Approximate values: calculated results with some random noise added.

Estimated binding energy E$_b$ (Al$_\text{B}^{0}$ + V$_\text{N}^{1-}$ -> (Al$_\text{B}$–V$_\text{N}$)$^{1-}$, positive = bound) for the N vacancy adjacent to Al on the B site in h-BN (remark: Al_B–v_N(-1) has rearranged away from the named sites) (approximate PBE0): about 3.6 eV.
Going by approximate r2SCAN (VASP, relaxed), the n-SBH change for S substituting for Si in atomic layer 1 (site 1, coordinated by 3 Ti, 2 Ge and 1 Si) in sample 6 of an amorphous Ti$_{0.50}$(Si,Ge)0.50 contact on Si$_{0.5}$Ge$_{0.5}$ should be about -0.20 eV.
Approximate DFT (r2SCAN) predicts the E$_m$ along [0 0 1] for Fe$_\text{i}$ migration in zircon-type ZrSiO$_4$ (I4$_1$/amd, tetragonal, triply positive, unpaired electrons: 5) to be 0.6 eV.
We consider a N interstitial adjacent to Sc on the Al site in w-AlN, for which the approximate PBE0 binding energy E$_b$ (Sc$_\text{Al}^{0}$ + N$_\text{i}^{3-}$ -> (Sc$_\text{Al}$–N$_\text{i}$)$^{3-}$, positive = bound) is about 0.68 eV.
For a system consisting of Cu at an interstitial site adjacent to Sr on the Hf site in m-HfO$_2$, the approximate hybrid DFT (HSE06) metastable (1−/2−) thermodynamic transition level below the conduction band edge is about 0.17 eV.
The metastable (1+/0) thermodynamic transition level below the conduction band edge that approximate hybrid DFT (HSE06) assigns to Cl on O's site next to Si on Al's site in alpha-Al2O3 (R-3c) is about 2.08 eV.
Property: conduction band lineup (Hg$_{0.6875}$Cd$_{0.3125}$S$_{0.8125}$Te$_{0.1875}$ measured from Zn$_{0.6875}$Cd$_{0.3125}$Se$_{0.8125}$Te$_{0.1875}$); system: the Zn$_{0.6875}$Cd$_{0.3125}$Se$_{0.8125}$Te$_{0.1875}$–Hg$_{0.6875}$Cd$_{0.3125}$S$_{0.8125}$Te$_{0.1875}$ heterointerface, coherently strained to (001)-oriented InP; approximate HSE06 with spin–orbit coupling value: about -1.34 eV.
